Surrogate-model predictions

compound & method & remark & work of separation [J m-2] \\
\hline
LiI (100) deposited on SrSnO$_{3}$ (010) & ML-estimated r2SCAN+rVV10 & - & 1.27 \\
ThGe (100) deposited on YCuO$_{2}$ (11-22) & ML-estimated r2SCAN+rVV10 & this method failed a lab check: work of separation & 1.48 \\